* CrSiF6 (P-1), (110) surface, from the bulk band edges: ML-hybrid DFT (HSE06) VBM depth below vacuum 7.2 eV
* BeGa$_{2}$SiN$_{4}$ (102) surface (I-42m, No. 121), from the bulk band edges: ML-hybrid DFT (HSE06) VBM depth below vacuum 7.0 eV